# ML estimates for materials that may not exist (not simulated directly)

AgMg2AlO4 (R-3m)
functional: ML-r2SCAN, without spin-orbit coupling, over all directions
mean electron mass: 0.52 m_e

LiAlTa₂O₅ (P-6c2, No. 188)
functional: ML-r²SCAN
mean electron mass: 1.53 m_e

TlNbF₆ (Fm-3m, No. 225)
functional: ML-r²SCAN
mean electron mass: 13.0 m_e

CaMg₂RuH₈ (P-3m1, No. 164)
functional: ML-r²SCAN
mean electron mass: 0.62 m_e